Values estimated by a neural network (not simulated directly):

trigonal Ag2CsFe4I16Rb [P-3]
functional: ML-r2SCAN+U+rVV10
hole mass: 2.81 m_e